Tl(10$\bar{1}$0)/1L-h-BN / ML-r2SCAN+rVV10 with HSE06 band edges (remark: this method failed a lab check) / electron barrier: 2.29 eV
CoSi$_{2}$(110)/1L-WSe$_{2}$ / ML-r2SCAN+rVV10 with HSE06 band edges (remark: this method failed a lab check) / electron barrier: 0.86 eV
RhTe$_{2}$/1L-GeS / ML-r2SCAN+rVV10 with HSE06 band edges (remark: this method failed a lab check) / electron barrier: 1.71 eV
Cu$_{3}$Au(111)/1L-BiOBr / ML-r2SCAN+rVV10 with HSE06 band edges (remark: this method failed a lab check) / electron barrier: -0.33 eV
Co(10$\bar{1}$0)/1L-MoSi$_{2}$N$_{4}$ / ML-r2SCAN+rVV10 with HSE06 band edges (remark: this method failed a lab check) / electron barrier: 0.05 eV
Ag(100)/1L-WSSe (Se side down) / ML-r2SCAN+rVV10 with HSE06 band edges (remark: this method failed a lab check) / electron barrier: 0.76 eV
PdTe$_{2}$/1L-BiOI / ML-r2SCAN+rVV10 with HSE06 band edges (remark: this method failed a lab check) / electron barrier: -0.06 eV
As(0001)/1L-BiOBr / ML-r2SCAN+rVV10 with HSE06 band edges (remark: this method failed a lab check) / electron barrier: -0.14 eV
CoSi$_{2}$(111)/1L-BiOI / ML-r2SCAN+rVV10 with HSE06 band edges (remark: this method failed a lab check) / electron barrier: 0.06 eV
monolayer GeS on Pd(111) / ML-r2SCAN+rVV10 with HSE06 band edges (remark: this method failed a lab check) / electron barrier: 1.07 eV
Pt$_{3}$Sn(111)/1L-antimonene / ML-r2SCAN+rVV10 with HSE06 band edges (remark: this method failed a lab check) / electron barrier: 0.82 eV
monolayer arsenene on Pb(111) / ML-r2SCAN+rVV10 with HSE06 band edges (remark: this method failed a lab check) / electron barrier: 0.59 eV
monolayer SnS2 on WSi2(110) / ML-r2SCAN+rVV10 with HSE06 band edges (remark: this method failed a lab check) / electron barrier: 0.37 eV
Mo(110)/1L-h-BN / ML-r2SCAN+rVV10 with HSE06 band edges (remark: this method failed a lab check) / electron barrier: 2.07 eV
monolayer MoSi2N4 on MoSi2(110) / ML-r2SCAN+rVV10 with HSE06 band edges (remark: this method failed a lab check) / electron barrier: 0.24 eV
Pb(100)/1L-MoSSe (S side down) / ML-r2SCAN+rVV10 with HSE06 band edges (remark: this method failed a lab check) / electron barrier: 0.27 eV
Fe(110)/1L-h-BN / ML-r2SCAN+rVV10 with HSE06 band edges (remark: this method failed a lab check) / electron barrier: 2.20 eV
Ta(100)/1L-ZrS$_{2}$ / ML-r2SCAN+rVV10 with HSE06 band edges (remark: this method failed a lab check) / electron barrier: 0.66 eV
Cu(100)/1L-SnS$_{2}$ / ML-r2SCAN+rVV10 with HSE06 band edges (remark: this method failed a lab check) / electron barrier: 0.47 eV
NbS$_{2}$/1L-SnS / ML-r2SCAN+rVV10 with HSE06 band edges (remark: this method failed a lab check) / electron barrier: 1.88 eV
monolayer MoS2 on Co(10-10) / ML-r2SCAN+rVV10 with HSE06 band edges (remark: this method failed a lab check) / electron barrier: 0.68 eV
monolayer MoSSe (Se side down) on ZrC(100) / ML-r2SCAN+rVV10 with HSE06 band edges (remark: this method failed a lab check) / electron barrier: 0.47 eV
Nb(110)/1L-WSi$_{2}$N$_{4}$ / ML-r2SCAN+rVV10 with HSE06 band edges (remark: this method failed a lab check) / electron barrier: 0.53 eV
NiSi$_{2}$(110)/1L-h-BN / ML-r2SCAN+rVV10 with HSE06 band edges (remark: this method failed a lab check) / electron barrier: 3.38 eV
TaC(100)/1L-GeSe / ML-r2SCAN+rVV10 with HSE06 band edges (remark: this method failed a lab check) / electron barrier: 0.44 eV
Pb(110)/1L-InSe / ML-r2SCAN+rVV10 with HSE06 band edges (remark: this method failed a lab check) / electron barrier: 0.13 eV
ZrSiS/1L-MoS$_{2}$ / ML-r2SCAN+rVV10 with HSE06 band edges (remark: this method failed a lab check) / electron barrier: 0.74 eV
TaC(100)/1L-MoSi$_{2}$N$_{4}$ / ML-r2SCAN+rVV10 with HSE06 band edges (remark: this method failed a lab check) / electron barrier: 0.01 eV
Sb(01$\bar{1}$2)/1L-WSSe (Se side down) / ML-r2SCAN+rVV10 with HSE06 band edges (remark: this method failed a lab check) / electron barrier: 0.94 eV
HfSiS/1L-PdS$_{2}$ / ML-r2SCAN+rVV10 with HSE06 band edges (remark: this method failed a lab check) / electron barrier: 0.76 eV
TaN(100)/1L-PbI$_{2}$ / ML-r2SCAN+rVV10 with HSE06 band edges (remark: this method failed a lab check) / electron barrier: 0.54 eV
TiN(110)/1L-MoSe$_{2}$ / ML-r2SCAN+rVV10 with HSE06 band edges (remark: this method failed a lab check) / electron barrier: 0.42 eV